Estimated by a model fitted to DFT

## I4/mmm Pt2Si (100)/Fm-3m Cu (100) junction
ML-estimated r²SCAN+rVV10 results
ideal work of separation: 3.1 J m-2